P3121 AlPO4(0001) on P-3m1 CaMg2As2(0001); ML-r2SCAN+rVV10 (remark: this method failed a lab check); work of separation 1.9 J/m²
trigonal Ge₂Sb₂Te₅(0001)/orthorhombic InGaN₂(100) [wurtzite (11-20)]; ML-r2SCAN+rVV10 (remark: this method failed a lab check); work of separation 0.6 J/m²
cubic Cu(100)/cubic GaSb(110); ML-r2SCAN+rVV10 (remark: this method failed a lab check); work of separation 1.7 J/m²
tetragonal Ta₅Si₃(101)/cubic CdO(100); ML-r2SCAN+rVV10 (remark: this method failed a lab check); work of separation 2.9 J/m²
cubic CdTe(110)/orthorhombic CaSO₄(100); ML-r2SCAN+rVV10 (remark: this method failed a lab check); work of separation 0.3 J/m²
cubic CaF₂(111)/monoclinic Pt₃Si(111̄); ML-r2SCAN+rVV10 (remark: this method failed a lab check); work of separation 0.7 J/m²
cubic DyH₂(110)/CaTa₂O₄(100) (Pbcm), fit 2; ML-r2SCAN+rVV10 (remark: this method failed a lab check); work of separation 1.4 J/m²
cubic Al(111)/trigonal Ba₅Ta₄O₁₅(0001), fit 2; ML-r2SCAN+rVV10 (remark: this method failed a lab check); work of separation 0.5 J/m²